Machine-learning estimates, not calculations

Crystal, Symmetry, System, Theory, Result
monoclinic HfO2, -, Cd_Hf-Hf_O pair, ML-predicted HSE06, binding energy of the neutral pair 7.72 eV
cubic GaAs, -, Cl_i interstitial next to a Na atom at an interstitial site, ML-estimated HSE06, Fermi-level-dependent binding energy at the valence band's top 0 eV
4H-SiC, -, F on Si's site next to Sc on Si's site, ML-HSE06, charge-conserving binding energy for F_Si(+2) + Sc_Si(-1) → F_Si–Sc_Si(+1) 1.69 eV
MgO, Fm-3m, Sr_Mg substitution beside beryllium substituting for magnesium, estimated HSE06, fixed-charge binding energy for Be_Mg(0) + Sr_Mg(0) → Be_Mg–Sr_Mg(0) 0.5 eV
2H-AlN, -, Zr_Al-Mn_i complex, estimated HSE06, defect-pair binding energy for Zr_Al(+1) + Mn_i(+3) → Zr_Al–Mn_i(+4) -1.39 eV
bulk 2H-WSe2, -, V_W defect directly beside Se at an interstitial site, surrogate HSE06, binding energy with pair and constituents neutral 0.89 eV
wurtzite GaN, P63mc, nearest-neighbor pair of a gallium interstitial and selenium replacing a nitrogen atom, ML-estimated HSE06, binding energy (positive if they attract) (Se_N(+1) + Ga_i(+1) + e⁻ → Se_N–Ga_i(+1)) -0.18 eV
wurtzite ZnO, -, N occupying one O site as a nearest neighbour of Mg substituting for Zn, ML-predicted HSE06, pair binding energy (Mg_Zn(0) + N_O(0) → Mg_Zn–N_O(0)) 0.01 eV
α-Al2O3, R-3c, Ag_Al-Si_Al complex, ML-estimated HSE06, defect-pair binding energy for Ag_Al(-2) + Si_Al(-1) → Ag_Al–Si_Al(-3) -0.05 eV
hexagonal La2O3, -, Mg at a La site beside As replacing a La atom, surrogate HSE06, "complex binding energy, As_La(-2) + Mg_La(-1) → As_La–Mg_La(-3) 0.11 eV"
α-quartz SiO2, P3221, "extra, interstitial copper atom next to an extra, interstitial hydrogen atom", ML-estimated HSE06, binding energy (positive if they attract) (between neutral defects) 4.11 eV
rhombohedral LaAlO3, -, vacancy of O next to interstitial Cr, ML-HSE06, "energy lowering upon pairing, v_O(0) + Cr_i(0) → v_O–Cr_i(0) 1.12 eV"
zinc-blende InP, F-43m, single Ga atom replacing P in the first coordination shell of a single Se atom replacing P, ML-predicted HSE06, binding energy with the Fermi level at the valence band's top -0.29 eV
monoclinic ZrO2, -, single Zr vacancy in the first coordination shell of the N_O substitutional defect, surrogate HSE06, binding energy associated with N_O(-1) + v_Zr(-2) → N_O–v_Zr(-3) 1.44 eV
monoclinic Ga2O3, -, substitutional Mo on the Ga site paired with interstitial Ga at nearest-neighbour distance, estimated HSE06, pair binding energy at total charge +4 -0.78 eV
bixbyite In2O3, Ia-3, complex of a K interstitial and an O interstitial, estimated HSE06, neutral complex dissociation energy 0.4 eV
silicon, -, Cl occupying one Si site and the Fe_i defect side by side, ML-estimated HSE06, binding energy for E_F pinned at the conduction band's bottom 1.17 eV
wurtzite BeO, -, nearest-neighbor pair of a Ca atom occupying a Be site and substitutional B on the Be sublattice, surrogate HSE06, defect-pair binding energy for B_Be(+1) + Ca_Be(0) → B_Be–Ca_Be(+1) 0.4 eV
zinc-blende ZnTe, -, C interstitial adjacent to a single O interstitial, estimated HSE06, binding energy of the 0 complex 0.7 eV
germanium, -, complex of a N atom occupying a Ge site and Zn substituting for Ge, ML-HSE06, neutral complex dissociation energy 1.72 eV
zinc-blende AlAs, -, 1NN complex of the Mo_Al substitutional defect with a single Te atom replacing As, estimated HSE06, neutral binding energy 1.11 eV
rutile GeO2, P42/mnm, complex of I in place of one O atom and a V_Ge vacancy, estimated HSE06, charge-conserving binding energy for I_O(+1) + v_Ge(-1) → I_O–v_Ge(0) 4.68 eV
CuAu-type InGaAs2, -, "interstitial Cu next to interstitial Na, an ordered alloy", ML-estimated HSE06, E_B (neutral) -0.18 eV
zircon-type HfSiO4, -, Zr on the Hf site beside Nb replacing a Si atom, ML-predicted HSE06, binding energy for E_F pinned at the valence band's top 0.09 eV
zinc-blende GaP, -, La on Ga's site next to Re on Ga's site, surrogate HSE06, fixed-charge binding energy (q = +2) 0.23 eV
beta-Si3N4, P63/m, nearest-neighbor pair of Sn on the Si site and an In atom occupying a Si site, surrogate HSE06, fixed-charge binding energy (q = +1) 0.01 eV
diamond, -, nearest-neighbour pair of an extra Mn atom between lattice sites and N on the C sublattice, ML-estimated HSE06, energy released by the reaction N_C(0) + Mn_i(+1) → N_C–Mn_i(+1) 2.96 eV
sinoite (Si2N2O), -, single H interstitial and interstitial Mn on neighbouring sites, surrogate HSE06, binding energy of the -2 complex -0.2 eV
h-BN, P63/mmc, 1NN complex of substitutional Al on the B site with O substituting for N, ML-estimated HSE06, binding energy (positive if they attract) (Fermi level at the conduction band's bottom) 3.16 eV
cuprite (Cu2O), -, "complex of substitutional C on the Cu sublattice and an extra, interstitial Ni atom", ML-HSE06, "energy lowering upon pairing, C_Cu(+1) + Ni_i(0) → C_Cu–Ni_i(+1) 1.14 eV"
tetragonal SrTiO3, I4/mcm, substitutional Sn on the Ti site as a nearest neighbour of P at a site normally held by Sr, ML-estimated HSE06, complex binding energy for total charge +3 0.07 eV
zinc-blende CdTe, F-43m, C on Te's site next to Zn on Cd's site, ML-HSE06, energy released by the reaction C_Te(0) + Zn_Cd(0) → C_Te–Zn_Cd(0) 0.1 eV